Neural-network predictions for real and hypothetical materials (not calculations).

When Ga(010)/single-layer ZrSe₂ is calculated with ML-r²SCAN+rVV10 with HSE06 band edges (remark: this method failed a lab check), the electron Schottky barrier is 0.3 eV.

We ran ML-r²SCAN+rVV10 with HSE06 band edges on Ni(111)/single-layer InSe (remark: this method failed a lab check) and found that its electron Schottky barrier is 0.4 eV.

We ran ML-r²SCAN+rVV10 with HSE06 band edges on Ti₂CCl₂/single-layer WSSe (S side down) (remark: this method failed a lab check) and found that its electron Schottky barrier is 0.7 eV.

When CoSi₂(110)/single-layer HfSe₂ is calculated with ML-r²SCAN+rVV10 with HSE06 band edges (remark: this method failed a lab check), the electron Schottky barrier is 0.3 eV.